crystal & space group & system & theory & remark & ionization potential (IP) [eV] \\
\hline
MgBeS$_{2}$(111) & P-4m2 & - & ML-r2SCAN+rVV10 & - & 6.45 \\
CaZn2Sb2 & P-3m1 & (0001) surface & ML-r²SCAN & - & 4.55 \\
Y$_{2}$ScN$_{3}$(111) & C2/m & - & ML-r²SCAN & - & 3.31 \\
Li$_{4}$HfGeO$_{6}$(110) & C2 & - & ML-r²SCAN & - & 5.92 \\
CaHfO3 & Imma & (110) surface & ML-r²SCAN & - & 5.64 \\
Na2MnF4 & P4122 & (110) surface & ML-r2SCAN+U & - & 4.88 \\
ZrTi2O6 & Pbcn & (110) surface & ML-r²SCAN & - & 7.48 \\
Mg$_{6}$AlSbSe$_{3}$O$_{7}$(001) & Pmmn & - & ML-r²SCAN & - & 5.61 \\
CuCd$_{4}$O$_{5}$(210) & I4/m & - & ML-r²SCAN & - & 4.67 \\
Li$_{3}$OF(110) & Pm-3m & - & ML-r²SCAN & - & 4.17 \\
Cs2NaPO4 & P21/m & (001) surface & ML-r²SCAN & - & 3.78 \\
TlBa$_{2}$Ga$_{3}$Te$_{2}$Se$_{6}$(100) & P2/m & - & ML-r2SCAN+rVV10 & - & 5.25 \\
ZnRe$_{2}$N$_{4}$(100) & Pbcm & - & ML-r²SCAN & - & 3.55 \\
Li$_{2}$Pb$_{2}$Te$_{3}$(10-14) & R-3m & - & ML-r2SCAN+rVV10 & - & 4.76 \\
NdAlCO(0001) & R-3m & - & ML-r²SCAN & 4f levels left out & 3.06 \\
HfGe$_{2}$S$_{6}$(11-22) & P-31m & - & ML-r²SCAN & - & 6.38 \\